Surrogate-model predictions

Crystal  Method  Remark  W_sep [J/m²]
Pt3Ge(211) covered by TaMoN(001)  ML-estimated r2SCAN+rVV10  -  2.35
CuAl2(101) covered by Ga(100)  ML-estimated r2SCAN+rVV10  -  1.76
C2/m Sr2Ru3O10(10-1) on Fm-3m CaF2(110)  ML-estimated r2SCAN+rVV10  this method failed a lab check: work of separation  1
Na2PtO2(010) covered by TiB(001)  ML-estimated r2SCAN+rVV10  this method failed a lab check: work of separation  2.08
Sc2Te3(001) covered by cubic GeTe(110)  ML-estimated r2SCAN+rVV10  -  0.8
Hf-terminated orthorhombic perovskite-type SrHfO3(010)–Sc(0001) interface  ML-estimated r2SCAN+rVV10  this method failed a lab check: a work of adhesion's change between two substrates  1.81
Ir2Si(001) covered by CuTe(001)  ML-estimated r2SCAN+rVV10  -  1.12
rock salt-type SrO(110)–Tl(0001) interface  ML-estimated r2SCAN+rVV10  this method failed a lab check: a work of adhesion's change between two substrates  0.87
Nb3Te(111) covered by ZrGe2(010)  ML-estimated r2SCAN+rVV10  -  3.67
InGaP2(112) [zincblende (110)] covered by NaLuS2(10-14)  ML-estimated r2SCAN+rVV10  -  0.64
Pd3S(001) covered by YSi(111)  ML-estimated r2SCAN+rVV10  -  3.02
Sr2PdO3(001) covered by Ru(0001)  ML-estimated r2SCAN+rVV10  this method failed a lab check: work of separation  0.92
CaBr2(100) covered by ScAuSn(110)  ML-estimated r2SCAN+rVV10  -  0.63
Ar(111) covered by WN(0001)  ML-estimated r2SCAN+rVV10  this method failed a lab check: work of separation  0.38
CdF2(110) covered by AgAlTe2(101)  ML-estimated r2SCAN+rVV10  -  0.8
Sb2S3(100) covered by NbPd3(101)  ML-estimated r2SCAN+rVV10  this method failed a lab check: work of separation  3.02
NbPd3(112) covered by Ti2AlC(0001)  ML-estimated r2SCAN+rVV10  -  4.57
Cmcm ZrSi(001) on P63/mmc WSe2(0001)  ML-estimated r2SCAN+rVV10  this method failed a lab check: work of separation  0.63
R3m NiS(11-20) on Fm-3m Ag(111)  ML-estimated r2SCAN+rVV10  -  1.43
SrHfO3(010) covered by BaMoO3(110)  ML-estimated r2SCAN+rVV10  this method failed a lab check: work of separation  1.61
ZrGe(001) covered by YGe(010)  ML-estimated r2SCAN+rVV10  -  2.11
V(110) on PdSi(111) (MnP structure)  ML-estimated r2SCAN+rVV10  this method has passed no lab check, and failed one on pairs that react  4.11
TbHg(111) covered by HfN(100)  ML-estimated r2SCAN+rVV10  -  2.16
RbLuS2(0001) covered by TiSi2(001) [Fddd]  ML-estimated r2SCAN+rVV10  this method failed a lab check: work of separation  0.27
Zn2PN3(100) covered by Be(10-11)  ML-estimated r2SCAN+rVV10  this method failed a lab check: work of separation  1.72
rock salt-type HfN(110)–Zr(0001) interface  ML-estimated r2SCAN+rVV10  this method has passed no lab check, and failed one on pairs that react  4.1
Tm(10-11) covered by V2C(010)  ML-estimated r2SCAN+rVV10  -  3.89
Pd(100) covered by LaMg2(111)  ML-estimated r2SCAN+rVV10  -  4.1
Cu3Al(001) covered by Ra(110)  ML-estimated r2SCAN+rVV10  -  1.93
P-6m2 WN(10-10) on R3m InSe(0001)  ML-estimated r2SCAN+rVV10  this method failed a lab check: work of separation  0.33
P6422 TaSi2(10-10) on Pm-3m LaAlO3(110)  ML-estimated r2SCAN+rVV10  this method failed a lab check: work of separation  2.03
TaB2(10-11) covered by TiRu(110)  ML-estimated r2SCAN+rVV10  -  4.48